Compound; Space group; Theory; Remark; Result
YRuSi; P4/nmm; ML-r2SCAN+rVV10; -; shear elastic modulus 64 GPa
GaSb0.875As0.125/Ga0.0625In0.9375As heterostructure on a (110) GaAs substrate; -; ML-HSE06+SOC; this method failed a lab check; VBM of the first layer relative to the second layer 0.65 eV